These calculated values have been blurred a little, so none is exact

compound & symmetry & case & method & remark & result \\
\hline
alpha-quartz SiO2 & P3221 & C on Si's site next to Ge on Si's site & approximate HSE06 & the host may rearrange around C_Si–Ge_Si(-2) & (-2/0) transition level above the valence band 7.27 eV \\
HfO2 & Pca21 & Y on Hf's site next to a vacancy of O & approximate HSE06 & - & pairing energy (Y$_\text{Hf}^{-1}$ + Va$_\text{O}^{+2}$ ⇌ (Y$_\text{Hf}$–Va$_\text{O}$)$^{+1}$, energy cost of separating the pair) 1.18 eV \\
4H-SiC & - & defect pair of a vacant C site and an O substitutional on C & approximate HSE06 & - & pairing energy (E$_F$ at the CBM, energy cost of separating the pair) 1.86 eV \\
HfZrO$_4$ & Pc, No. 7 & defect pair of a vacant Zr site and a W substitutional on Hf, compositionally ordered alloy & approximate HSE06 & v_Zr can rearrange into a lower defect; a level of W_Hf–v_Zr may be missing & pairing energy (W$_\text{Hf}^{0}$ + Va$_\text{Zr}^{-4}$ ⇌ (W$_\text{Hf}$–Va$_\text{Zr}$)$^{-4}$, energy cost of separating the pair) 0.41 eV \\
alpha-Al$_2$O$_3$ & R$\bar{3}$c, No. 167 & defect pair of a F substitutional on O and a C substitutional on Al & approximate HSE06 & C_Al–F_O can rearrange into a lower defect & pairing energy (C$_\text{Al}^{+1}$ + F$_\text{O}^{+1}$ ⇌ (C$_\text{Al}$–F$_\text{O}$)$^{+2}$, energy cost of separating the pair) 0.56 eV \\
beta-Si$_3$N$_4$ & - & defect pair of a Ge substitutional on Si and a C substitutional on N & approximate HSE06 & - & (-1/0) acceptor level below the conduction band 3.71 eV \\